Task: estimate the ML-r2SCAN+rVV10 result for KSb(PO4)2 (space group C2/m).
Answer: elastic modulus (E) 79 GPa

Task: estimate the ML-DFT-r2SCAN result for trigonal WRu₃Os₂Ni₆ (space group P3m1, No. 156).
Answer: elastic modulus (E) 351 GPa

Task: estimate the ML-DFT-r2SCAN result for Pt4TeSe3 (space group P3m1).
Answer: elastic modulus (E) 62 GPa

Q: What does ML-r2SCAN+rVV10 give for monoclinic Ge₂P₂Se₆ (space group Pc, No. 7)?
A: The elastic modulus (E) is 30.5 GPa.